The numbers that follow are not calculations or measurements: all are machine-learned estimates of what the specified method would give. Some random noise has been added.

For Nb(110) on ilmenite-type MgTiO3(10-14) with 8.0 atoms/nm² of H trapped beneath the film (remark: not checked against measurements), the ML-predicted r2SCAN relaxed separation energy per unit area is 1.18 J/m².
Density functional theory with ML-predicted r2SCAN puts the solute segregation energy (energy with the dopant at its preferred interface site less that with it in the semiconductor) for As on a host lattice site at the interface of HfGe on Si(001) (remark: an idealized interface) at about -0.94 eV.
The table lists the ML-predicted r2SCAN interfacial dopant segregation energy for an interstitial Fe atom at the boundary between Si(111) and a film of Y5Ge3 (remark: an idealized interface) as about -2.2 eV.
The binding energy (cost of moving the two defects far apart, all species neutral) obtained with ML-predicted HSE06 for Zr on a host lattice site immediately neighbouring one Li atom in an interstitial position in germanium is about 0.8 eV.
Within the ML-predicted r2SCAN approximation, the interfacial segregation energy for an interface between EuSi2 and SiGe(001) containing N at a site normally held by Si (remark: an idealized interface) takes the value about -1.0 eV.
Property: relaxed separation energy per unit area; system: Cr(110)/anti-CdI2-type Ta2C(01-11) with a sheet density of 5.7e14 N atoms per cm² between film and substrate (remark: this method has passed no lab check, and failed one on pairs that react); ML-predicted r2SCAN+rVV10 value: 3.25 J/m2.
The ML-predicted HSE06 result for the neutral complex binding energy of the 1NN complex of the Ru_i defect with substitutional Ru on the Ge site in quartz-type GeO2 is 4.4 eV.
The ML-predicted HSE06 result for the binding energy (energy released when two neutral defects form a neutral pair) of Si with an interstitial Nb atom sitting right next to substitutional Te is about 0.6 eV.
Estimated work of separation (relaxed separated slabs minus the joined interface, per unit area, with the impurity on its preferred side) for Si-ended CoSi(111) (FeSi structure) covered first with H at 13.6 atoms per nm² and then with NiAl(110) (remark: this method has passed no lab check, and failed one on pairs that react) (ML-predicted r2SCAN+rVV10): 1.4 J/m².
